Approximate values: calculated results with some random noise added.

With exchange and correlation described by approximate DFT-HSE06, the conduction band offset (Ge less Si) for the interface of germanium grown on (111) silicon is 0.38 eV.
Entry for the orthorhombic MoO₃ (100)/t-HfO₂ (100) heterojunction: approximate r²SCAN+rVV10 with HSE06 band edges valence offset (film less substrate) = about -1.5 eV.
For the hole barrier for a TiAl₃ contact on Ga₂AsSb (001) (remark: this method failed its lab check), the approximate r²SCAN with HSE06 band edges value is 0.55 eV.
Note that the approximate r²SCAN+rVV10 with HSE06 band edges valence offset (film less substrate) for I-42d CuInS2(110) on Amm2 BaTiO3(010) is about 2.7 eV.
The approximate DFT-r2SCAN data give the free energy of segregation to grain boundaries for C in Ru at 400 K as -1.39 eV.
Approximate PBE0 transition level above valence band (-1/-2) for a La-for-Ca substitution next to a Ca-site vacancy in CaF₂ (calcium fluoride) (Fm3̄m) (remark: at or just beyond a band edge in HSE06): about 9.8 eV.
